Learned estimates of DFT results for materials that may not exist (not simulated directly):

With ML-r2SCAN, we obtain for YSn4Ni5 (Cmm2, no. 35) a G-modulus of 53 GPa.

Calculations on B2H6C11O3 (Aea2, no. 41) with ML-HSE06 yield a predicted E_g of 2.89 eV.

With ML-r2SCAN, we obtain for iron dissolved at low concentration in Pt (Fm-3m, no. 225) a heat of solution with respect to the pure elemental solute of -1.36 eV.

Calculations on the (131) face of V6PtGa5 (Cmmm, no. 65) with ML-BEEF-vdW, on RPBE's structures yield a BEEF-vdW chlorine adsorption energy E_ads of -1.85 eV.

With ML-r2SCAN with HSE06 band edges, we obtain for Co on Sc's site in Sc2W3O12 (Pbcn) (remark: further charges may be stable) a (-1/0) level relative to the valence band maximum of 2.82 eV.

Calculations on Nb3PdRu (C2/m, no. 12) with ML-r2SCAN yield a bulk modulus of 208 GPa.

With ML-PBEsol, we obtain for the (011) face of BaCa2Ag4 (Immm, no. 71) a WF of 2.76 eV.

With ML-r2SCAN, we obtain for NiWPd6 (P6_3/mmc, no. 194) a bulk modulus of 209 GPa.